This document contains no calculations or measurements, only machine-learned estimates of what each named method would give. Some random noise has been added.

The ML-estimated HSE06 result for the pairwise binding energy of one Zn atom in an interstitial position and S occupying one Ge site in adjacent positions in the SiGe, ordered as zinc blende (the real alloy is random) lattice (remark: all defects neutral) is 2.2 eV.
The short answer is that the ML-estimated HSE06 binding energy (neutral pair relative to its separate neutral parts, positive if bound) for a complex of a single Ni atom replacing La and Ni occupying one La site at nearest-neighbour separation in La2O3 is 0.5 eV.
For the interfacial work of separation for TiN(001) on WB(112) (α-MoB structure) with Mn at 0.44 monolayer coverage trapped beneath the film (remark: not checked against measurements), the ML-estimated r2SCAN value is about 2.7 J/m2.
Question: For the C_i defect in the first coordination shell of substitutional Zr in Si, what is the binding energy (neutral pair relative to its separate neutral parts, positive if bound) in ML-estimated HSE06? Answer: 1.8 eV.
We consider the nearest-neighbour pair of a single Hf adatom and an adsorbed Cl atom in monolayer MoSe2, for which the ML-estimated HSE06 neutral-pair binding energy is 3.1 eV.
For a system consisting of amorphous Sn0.6Zn0.4O1.6 on Si(001) with the Cu interstitial at the interface (remark: an idealized interface; a learned potential made the glass), the ML-estimated r2SCAN interfacial dopant segregation energy is -0.84 eV.
Within ML-estimated r2SCAN, the bulk-to-interface transfer energy (dopant energy at the best interface site minus that in the semiconductor) for the Mn_i defect at the interface of Si(001) with an overlayer of amorphous La2O3 (remark: an idealized interface; a learned potential made the glass) comes to about -0.1 eV.
Question: For an overlayer of Ag(111) on rhombohedral MoB2-type MoB2(01-12) with O at 13.9 atoms per nm² at the buried interface (remark: this method has passed no lab check, and failed one on pairs that react), what is the relaxed work of adhesion in ML-estimated r2SCAN+rVV10? Answer: about 1.3 J/m².
According to ML-estimated HSE06, the neutral binding energy (referenced to the two isolated neutral defects, positive if pairing is favoured) for the nearest-neighbour configuration of La substituting for Ga and the Cl_P substitutional defect in GaP (F-43m) equals 1.2 eV.
When CuAu(101) in contact with V2C(110) (ζ-Fe2N structure) across an interface containing B at a coverage of 3/4 ML (remark: this method has passed no lab check, and failed one on pairs that react) is treated with ML-estimated r2SCAN+rVV10, the relaxed separation work is 2.8 J/m².
The dopant segregation energy obtained with ML-estimated r2SCAN for interstitial Co at the HfGe/Si(111) interface (remark: an idealized interface) is about -2.8 eV.
In the case of an extra Co atom between lattice sites directly beside one Zn atom in an interstitial position in 4H-SiC, the binding energy (separated minus paired, all defects neutral) from ML-estimated HSE06 is 1.38 eV.
Within the ML-estimated r2SCAN approximation, the dopant segregation energy (best interface site relative to the semiconductor interior, negative if the interface is preferred) for a single S atom replacing Si at the buried interface of V3Ge-covered Si(111) (remark: an idealized interface) takes the value -2.8 eV.
The ML-estimated HSE06 data give the binding energy (cost of moving the two defects far apart, all species neutral) for the Hf_i defect and the Co interstitial on neighbouring sites in zinc-blende ZnSe as about 2.31 eV.
The ML-estimated r2SCAN+rVV10 number for the relaxed adhesion energy (work per area to split the interface, minimized over which surface keeps the impurity) of a layer of Au(001) on a substrate of SiO2(101) (α-cristobalite structure) with Cr at an areal density of 2.4 nm^-2 sandwiched between them (remark: this method failed a lab check: a work of adhesion's change between two substrates) is 0.22 J/m².
The ML-estimated r2SCAN+rVV10 data give the work of separation after relaxation for the Pd(111)/polar orthorhombic hafnia-type ZrO2(210) interface after the addition of 2.6e14 atoms/cm² of Ti (remark: this method failed a lab check: a work of adhesion's change between two substrates) as 2.1 J/m².
When one Sc atom in an interstitial position next to the B-on-Si substitution in SiGe is treated with ML-estimated HSE06, the neutral binding energy (referenced to the two isolated neutral defects, positive if pairing is favoured) is 1.5 eV.
